Rough figures, taken from calculations and perturbed at random

gallium nitride (GaN), nitrogen interstitial neighboring silicon incorporated on the gallium sublattice (N<sub>i</sub>–Si<sub>Ga</sub>) by approximate HSE06 hybrid DFT => trap depth E<sub>c</sub> − E<sub>t</sub> (2+/+) 2.66 eV
hafnium zirconium oxide (HfZrO<sub>4</sub>) (Pc, #7), titanium incorporated on the hafnium sublattice neighboring magnesium incorporated on the hafnium sublattice (TiHf–MgHf), atomically ordered alloy by approximate HSE06 hybrid DFT => trap depth E<sub>c</sub> − E<sub>t</sub> (0/2-) 4.52 eV